ML estimates for real and hypothetical materials (not calculations).

According to ML-r²SCAN+rVV10, InF₃(0001) with a CoPt(001) overlayer (remark: this method failed a lab check) has a W_sep of 1.3 J/m2.
At the ML-r²SCAN+rVV10 level, rhombohedral LaAlO₃(0001) with an YTaO₄(001) overlayer (remark: this method failed a lab check) shows a W_sep of 1.7 J/m2.
According to ML-r²SCAN+rVV10, ThS₂(001) with an Al(110) overlayer (remark: this method failed a lab check) has a W_sep of 1.0 J/m2.
According to ML-r²SCAN+rVV10, Fd-3m CoCr2O4(100) on P63/mmc BN(0001), fit 2 (remark: this method failed a lab check) has a W_sep of 0.4 J/m2.
According to ML-r²SCAN+rVV10, Ia-3 La2O3(110) on Im-3m Ir3Ge7(110) (remark: this method failed a lab check) has a W_sep of 1.4 J/m2.
At the ML-r²SCAN+rVV10 level, R-3m Sb(0001) on P-4m2 AlGaAs2(100) [zincblende (110)] (remark: this method failed a lab check) shows a W_sep of 0.4 J/m2.
According to ML-r²SCAN+rVV10, Aea2 Si2CN4(100) on Pnma Nd2S3(101), fit 2 (remark: this method failed a lab check) has a W_sep of 1.0 J/m2.
According to ML-r²SCAN+rVV10, Li₂CN₂(213) with a PdCu₃(110) overlayer (remark: this method failed a lab check) has a W_sep of 0.9 J/m2.
At the ML-r²SCAN+rVV10 level, Sr₄P₂O(001) with a TiPtGe(110) overlayer, fit 4 (remark: this method failed a lab check) shows a W_sep of 1.5 J/m2.
According to ML-r²SCAN+rVV10, Yb(100) with a Nb₃Te(110) overlayer (remark: this method failed a lab check) has a W_sep of 2.5 J/m2.
According to ML-r²SCAN+rVV10, R3m NiS(02-21) on Fm-3m KBr(110) (remark: this method failed a lab check) has a W_sep of 0.4 J/m2.
At the ML-r²SCAN+rVV10 level, P3221 SiO2(10-10) on Immm CsO(011) (remark: this method failed a lab check) shows a W_sep of 0.7 J/m2.
At the ML-r²SCAN+rVV10 level, YAg(100) with a MgIn₂S₄(100) overlayer (remark: this method failed a lab check) shows a W_sep of 3.2 J/m2.
According to ML-r²SCAN+rVV10, P-3m1 Zr5Te6(10-11) on P-3m1 BaMg2P2(0001) (remark: this method failed a lab check) has a W_sep of 0.6 J/m2.
At the ML-r²SCAN+rVV10 level, ZrMo₂(111) with a Tl(0001) overlayer (remark: this method failed a lab check) shows a W_sep of 2.6 J/m2.
According to ML-r²SCAN+rVV10, InN(10-10) with a Ba₂PbO₄(001) overlayer (remark: this method failed a lab check) has a W_sep of 1.2 J/m2.